# ML estimates for possibly hypothetical materials (not first-principles results)

## Ag12Mo4O17 [R-3m]
ML-r2SCAN+U results
energy separation to the next conduction band of the same spin: 0.14 eV

## CuV(PO4)2 [P21/m]
ML-r2SCAN+U results
energy separation to the next conduction band of the same spin: 0.02 eV

## Rb3CuBr5 [Ibam, orthorhombic]
ML-r2SCAN+rVV10 results
energy separation to the next conduction band of the same spin: 0.00 eV

## AgCrV(P2O7)2 [P1]
ML-r2SCAN+U results
energy separation to the next conduction band of the same spin: 0.12 eV

## Rb4Gd2MgHfO8 [Cmcm, orthorhombic]
ML-r2SCAN+rVV10 results
energy separation to the next conduction band of the same spin: 0.23 eV

## RbLaMnCl6 [P312, trigonal]
ML-r2SCAN+U+rVV10 results
energy separation to the next conduction band of the same spin: 0.01 eV

## AgGePuO6 [C2/c, monoclinic]
ML-DFT (r2SCAN) results
energy separation to the next conduction band of the same spin: 0.01 eV

## ZnNi4O5 [C2/m, monoclinic]
ML-r2SCAN+U results
energy separation to the next conduction band of the same spin: 0.91 eV